Surrogate-model predictions

[estimated r2SCAN+rVV10] film of rhombohedral Y2C(10-14) on A15 Nb3Te(100): work per unit area to separate the interface into two free surfaces = 2.71 J m⁻²
[estimated r2SCAN+rVV10] Al(001) on TaN(10−11) (ε-TaN structure) (remark: this method has passed no lab check, and failed one on pairs that react): reversible work per unit area to separate the interface into two free surfaces = 2.64 J m⁻²
[estimated r2SCAN+rVV10] film of hexagonal Tm(10-10) on fcc Al(111): work per unit area to separate the interface into two free surfaces = 2.5 J m⁻²
[estimated r2SCAN+rVV10] film of bcc K(100) on orthorhombic Ru4Si3(001): work per unit area to separate the interface into two free surfaces = 1.23 J m⁻²
[estimated r2SCAN+rVV10] P6/mmm YCu5(0001) on P63/mcm Zr5Al3C(0001): work per unit area to separate the interface into two free surfaces = 3.52 J m⁻²
[estimated r2SCAN+rVV10] film of NiAs-type RhTe(10-10) on tetragonal NbTe4(100): work per unit area to separate the interface into two free surfaces = 0.37 J m⁻²
[estimated r2SCAN+rVV10] Fm-3m MgS(100) on P63/mmc K3Bi(0001): work per unit area to separate the interface into two free surfaces = 0.31 J m⁻²
[estimated r2SCAN+rVV10] film of antiperovskite Ti3InN(111) on ε-GaSe(0001) (remark: this method failed a lab check: work of separation): work per unit area to separate the interface into two free surfaces = 1.07 J m⁻²